{"compound": "CsCoAtO₆", "space_group": "P312", "method": "ML-r2SCAN shifted to the HSE06 gap", "birefringence at 589 nm": 0.44}
{"compound": "Hg₃SnO₂F₆", "space_group": "P3̄m1", "method": "ML-r2SCAN+rVV10 shifted to the HSE06 gap", "onset of direct absorption at 1 per μm [eV]": 4.12}